Machine-learning estimates, not calculations

Q: What does ML-estimated HSE06 hybrid DFT give for a Ga dopant on a C site paired with Fe in an interstitial position in 4H-silicon carbide (remark: shallow levels aren't counted)?
A: The transition level above valence band (+1/0) is 1.29 eV.

Task: estimate the ML-estimated HSE06 hybrid DFT result for a Mn dopant on a Hf site paired with a Ti dopant on a Hf site in monoclinic hafnia (space group No. 14).
Answer: binding energy (positive if they attract) (Mn_Hf(+1) + Ti_Hf(0) → Mn_Hf–Ti_Hf(+1)) 0.15 eV

Task: estimate the surrogate r2SCAN meta-GGA result for migration of the vanadium interstitial in cubic Sc2O3 (scandia) (space group No. 206) (bixbyite, charge state +5).
Answer: migration barrier 2.16 eV

Q: What does estimated HSE06 hybrid DFT give for the Zr–vacancy pair in diamond cubic silicon (space group No. 227)?
A: The binding energy (positive if they attract) (Fermi level at mid-gap) is 1.76 eV.

Q: What does surrogate HSE06 hybrid DFT give for a S dopant on an O site paired with N in an interstitial position in α-quartz silicon dioxide?
A: The binding energy (positive if they attract) (S_O(0) + N_i(-1) → S_O–N_i(-1)) is 0.39 eV.

Task: estimate the surrogate r2SCAN meta-GGA result for H migration by the interstitial mechanism in Ga2O3 (space group C2/m) (β-phase, charge -1).
Answer: migration barrier 0.69 eV

Q: What does ML-HSE06 hybrid DFT give for a Be dopant on an Al site paired with a Ca dopant on an Al site in α-aluminum oxide (space group No. 167) (remark: shallow levels aren't counted)?
A: The transition level above valence band (0/-1) is 1.47 eV.

Q: What does estimated HSE06 hybrid DFT give for Y on Ga's site next to interstitial Fe in wurtzite GaN (space group P63mc)?
A: The binding energy (positive if they attract) (Y_Ga(0) + Fe_i(+1) → Y_Ga–Fe_i(+1)) is 0.2 eV.

Task: estimate the surrogate HSE06 hybrid DFT result for N on P's site next to a vacancy of P in zinc-blende InP (space group F-43m) (remark: shallow levels aren't counted).
Answer: transition level above valence band (+3/+1) 0.28 eV

Task: estimate the ML-predicted HSE06 hybrid DFT result for substitutional Te paired with Cu in an interstitial position in germanium-I.
Answer: binding energy (positive if they attract) (Te_Ge(+2) + Cu_i(+1) → Te_Ge–Cu_i(+3)) -0.57 eV

Q: What does estimated r2SCAN meta-GGA give for migration of the H interstitial in tetragonal TiO2 (titania) (space group No. 141) (anatase, charge state -1)?
A: The migration barrier is 0.76 eV.

Q: What does ML-HSE06 hybrid DFT give for a Re dopant on a Mg site paired with a Ti dopant on a Mg site in cubic MgO (magnesia) (space group No. 225)?
A: The binding energy (positive if they attract) (Re_Mg(0) + Ti_Mg(+1) → Re_Mg–Ti_Mg(+1)) is 0.51 eV.